Estimates, from a fitted model

# ML-estimated band gap energy [electronvolts]
Ba₀.₂Ca₀.₈Se is 3.6
Sr₁.₆Ba₀.₄AsN₃ is 2.7
K₅Li₅.₅₂Na₀.₄₈B₁₁O₂₂ is 6.4
KAs₅PbO₉ is 3.2
BaAg₂GeO₀.₁₅Se₂.₈₅S is 1.7
NaP4N7 is 4.9
Cs₀.₂K₀.₈I (Fm-3m, cubic) is 5.7
Nd₄C₂.₆Ge₀.₄O₄ is 1.9
InCuSe₀.₂S₁.₈ is 1.4
Cmc21 Ba2YInTe4.8Au0.2 is 1.4
K₆MgTe₄ is 2.7
NaSn2N3 is 1.8
CuRu₀.₁Rh₀.₉O₂ is 1.8
Mg₂GeNi₂S₂ is 1.1
CsSn0.2Ge0.8Br3 is 2.3
RbYZnSe₃ is 2.5